# Estimates from a network trained on simulations for known or invented materials (not simulated directly)

Formula  Space group  Method  Distance to the next valence band of its spin [eV]
Ti<sub>2</sub>CoBaO<sub>6</sub>  C2/c  ML-r²SCAN+U  0.014